Machine-learning estimates, not calculations

- orthorhombic Si2N2O (Cmc21), defect pair of a phosphorus dopant on an oxygen site and the vanadium interstitial: ML-estimated HSE06 hybrid DFT binding energy (positive if they attract) (P_O(+1) + vanadium_i(+2) → P_O–vanadium_i(+3)) 0.83 eV
- tetragonal rutile SnO2, 1NN complex of substitutional La on the Sn site with the S_O substitutional defect: ML-predicted HSE06 (remark: shallow levels aren't counted) transition level above valence band (+3/+1) 1.39 eV
- wurtzite AlN, first-neighbour pair formed by the Ca_Al substitutional defect and Sc substituting for Al: ML-estimated HSE06 (remark: shallow levels aren't counted) position of the +1/0 level above the VBM 0.51 eV
- diamond cubic Si (Fd-3m), one Sb atom in place of a host Si atom directly beside one Na atom in an interstitial position: surrogate HSE06 (remark: shallow levels aren't counted) +2/0 charge-state transition energy above the VBM 0.98 eV
- rhombohedral LaAlO3 (R-3c), vacancy on the La sublattice adjacent to C substituting for Al: ML-HSE06 binding energy (attraction positive) for C_Al(+1) + v_La(-1) → C_Al–v_La(0) 1.49 eV
- wurtzite ZnO, nearest-neighbour pair of an extra Mn atom between lattice sites and substitutional Ag on the Zn site: ML-HSE06 (remark: shallow levels aren't counted) transition level for +3/+2 relative to the VBM 0.5 eV
- α-Al2O3, carbon on the oxygen site paired with an extra, interstitial lithium atom: estimated HSE06 energy lowering upon pairing, C_O(+2) + Li_i(+1) → C_O–Li_i(+3) -0.3 eV
- α-quartz SiO2, substitutional Li on the Si site directly beside Ga on the Si sublattice: surrogate HSE06 (remark: shallow levels aren't counted) transition level above valence band (-2/-3) 4.68 eV
- SnO (P4/nmm), interstitial Y diffusion, tetragonal, charge +3: ML-HSE06 energy barrier for diffusion (excluding formation) 1.05 eV
- rutile TiO2, Cu at an interstitial site as a nearest neighbour of substitutional Al on the Ti site: ML-predicted HSE06 binding energy (Fermi level at mid-gap) 0.41 eV
- monoclinic HfO2 (P21/c), complex of Sr on the Hf sublattice and As on the Hf sublattice at nearest-neighbour separation: ML-predicted HSE06 (remark: shallow levels aren't counted) E(-3/-5) − E_VBM 5.3 eV
- wurtzite GaN, Ti substituting for Ga beside substitutional Hf on the Ga sublattice: ML-HSE06 (remark: shallow levels aren't counted) +2/+1 thermodynamic level (from VBM) 2.32 eV